| Crystal | Space group | Functional | Remark | Result |
|---|---|---|---|---|
| Sr₃AuIn₃Ge₂ | No. 189 | ML-r2SCAN | - | −ε1/ε2 at 633 nm 0.14 |
| MgRh₂S₄ | No. 227 | ML-r2SCAN | - | predicted volume deformation potential of the minimum direct band gap -0.50 eV |
| Cu₂MoS₄ | No. 15 | ML-r²SCAN+U | - | Young's modulus (Y) 37.5 GPa |
| cubic MgAg(110) deposited on columbite-type CaNb₂O₆(100) | - | ML-r²SCAN+rVV10 with HSE06 band edges | this method failed a lab check | EF − Ev at the interface 4.25 eV |
| Sr₆Rh₃O₁₄ | No. 143 | ML-HSE06 | - | refractive index 2.30 |
| Ba₂Ir₃PdSb₄ | No. 115 | ML-r2SCAN | - | root-mean-square Fermi velocity 4.77 ×10⁵ m/s |
| Ho₈SeO₄S₃ | No. 149 | ML-r²SCAN+rVV10 | - | electronic DOS at the Fermi energy 0.250 per eV per atom |
| Y₆Sc₂SbTe₃ | No. 12 | ML-r²SCAN+rVV10 | - | absorptive part of the interband relative permittivity at 1.25 eV 17.9 |
| K2SnAs2O6 | P-3 | ML-r²SCAN+rVV10 and r²SCAN | - | Eb (hole polaron) 300 meV |
| La₃Cu₂Sn₄ | No. 12 | ML-r2SCAN | - | real part of the dielectric function at 633 nm 4.2 |
| AcCuSe3 | C2/m | ML-r²SCAN+rVV10 | - | absorptive part of the interband relative permittivity at 2 eV 5.48 |
| LaMnSiO | P4/nmm | ML-r2SCAN | - | calculated density 5.61 g cm⁻³ |